Output of a DFT surrogate for real and hypothetical materials (not first-principles results):

Task: estimate the ML model of a dielectric-dependent hybrid + spin-orbit coupling result for a β-(Al<sub>0.75</sub>In<sub>0.25</sub>)<sub>2</sub>O<sub>3</sub>/β-Al<sub>1.25</sub>In<sub>0.25</sub>Ga<sub>0.5</sub>O<sub>3</sub> heterostructure on β-Al<sub>0.25</sub>In<sub>0.5</sub>Ga<sub>1.25</sub>O<sub>3</sub>(010) (remark: this method failed a lab check).
Answer: hole barrier from β-Al<sub>1.5</sub>In<sub>0.5</sub>O<sub>3</sub> into β-Al<sub>1.25</sub>In<sub>0.25</sub>Ga<sub>0.5</sub>O<sub>3</sub> -0.12 eV